Machine-learning estimates, not calculations

P63/mmc Ti2AlN(0001) on Pm-3m SrMg(110) | ML-estimated r2SCAN+rVV10 | work of separation: 2.22 J/m²
CaZn2As2(0001) covered by RuGa2(010) | ML-estimated r2SCAN+rVV10 | work of separation: 1.6 J/m²
Pm-3m NdCd(100) on Cmcm VB(001) | ML-estimated r2SCAN+rVV10 | work of separation: 3.44 J/m²
Ru2Si(010) covered by tungsten carbide (10-10) | ML-estimated r2SCAN+rVV10 | work of separation: 4.86 J/m²